Estimated by a model fitted to DFT

According to surrogate HSE, the (Cl_C–Cl_C) defect complex in 4H-silicon carbide [No. 186] has a binding energy Eb for Fermi energy at the conduction band edge (positive = bound) of 0.63 eV.